{"compound": "a-SnO2-GeO2 (27 mol% GeO2, balance SnO2)", "method": "ML-r2SCAN+rVV10", "remark": "a learned potential made the glass", "dens. [g/cc]": 6.0}
{"compound": "a-Si0.55Al0.31Y0.14O0.98N0.53", "method": "ML-r2SCAN+rVV10", "remark": "a learned potential made the glass", "dens. [g/cc]": 3.3}
{"compound": "a-Ca20Se80", "method": "ML-r2SCAN+rVV10", "remark": "a learned potential made the glass", "dens. [g/cc]": 4.1}
{"compound": "amorphous Ta61Ga17As14Ge8 oxide", "method": "ML-r2SCAN+rVV10", "remark": "a learned potential made the glass", "dens. [g/cc]": 6.4}
{"compound": "a-P58Sb26As16", "method": "ML-r2SCAN+rVV10", "remark": "a learned potential made the glass", "dens. [g/cc]": 4.2}
{"compound": "a-Ta2O5-ZnO-SnO2 (molar ratio 41.8:31.2:27)", "method": "ML-r2SCAN+rVV10", "remark": "a learned potential made the glass", "dens. [g/cc]": 7.3}
{"compound": "amorphous SrO/Ta2O5-doped La2O3 (13.1 mol% SrO and 8.4 mol% Ta2O5)", "method": "ML-r2SCAN+rVV10", "remark": "a learned potential made the glass", "dens. [g/cc]": 6.3}
{"compound": "amorphous Fe64B26W10", "method": "ML-r²SCAN", "remark": "a learned potential made the glass", "dens. [g/cc]": 9.0}
{"compound": "amorphous SrO-doped SiO2 (4 mol% SrO)", "method": "ML-r2SCAN+rVV10", "remark": "a learned potential made the glass", "dens. [g/cc]": 2.3}
{"compound": "amorphous Sr64Ge36 oxide", "method": "ML-r2SCAN+rVV10", "remark": "a learned potential made the glass", "dens. [g/cc]": 4.6}
{"compound": "a-Se44Sb36S20", "method": "ML-r2SCAN+rVV10", "remark": "a learned potential made the glass", "dens. [g/cc]": 4.8}
{"compound": "a-Mg0.51B0.49O0.46N0.52", "method": "ML-r2SCAN+rVV10", "remark": "a learned potential made the glass", "dens. [g/cc]": 2.6}
{"compound": "amorphous Ni52Sn32Al16 oxide", "method": "ML-r2SCAN+rVV10", "remark": "a learned potential made the glass", "dens. [g/cc]": 5.7}
{"compound": "a-ZnO-HfO2-Ga2O3 (molar ratio 59.9:33.2:7)", "method": "ML-r2SCAN+rVV10", "remark": "a learned potential made the glass", "dens. [g/cc]": 7.0}
{"compound": "a-Ga2O3-HfO2 (molar ratio 34.2:65.8)", "method": "ML-r2SCAN+rVV10", "remark": "a learned potential made the glass", "dens. [g/cc]": 7.5}
{"compound": "amorphous Si37Nb36C27 oxynitride with 50% N", "method": "ML-r2SCAN+rVV10", "remark": "a learned potential made the glass", "dens. [g/cc]": 3.9}
{"compound": "a-Se49Ag41Ge5Sb5", "method": "ML-r2SCAN+rVV10", "remark": "a learned potential made the glass", "dens. [g/cc]": 6.6}
{"compound": "Fe69Co22B9 metallic glass", "method": "ML-r²SCAN", "remark": "a learned potential made the glass", "dens. [g/cc]": 7.8}
{"compound": "amorphous Mg59Zr35Si6 oxide", "method": "ML-r2SCAN+rVV10", "remark": "a learned potential made the glass", "dens. [g/cc]": 4.1}
{"compound": "amorphous Zr81W19 oxide", "method": "ML-r2SCAN+rVV10", "remark": "a learned potential made the glass", "dens. [g/cc]": 5.8}
{"compound": "a-Te49Ge36Se15", "method": "ML-r2SCAN+rVV10", "remark": "a learned potential made the glass", "dens. [g/cc]": 5.2}
{"compound": "a-Si0.75W0.25O0.79N0.97", "method": "ML-r2SCAN+rVV10", "remark": "a learned potential made the glass", "dens. [g/cc]": 4.5}
{"compound": "Hf63C37 metallic glass", "method": "ML-r²SCAN", "remark": "a learned potential made the glass", "dens. [g/cc]": 12.4}
{"compound": "amorphous La69Cu18Ba13 oxide", "method": "ML-r2SCAN+rVV10", "remark": "a learned potential made the glass", "dens. [g/cc]": 6.0}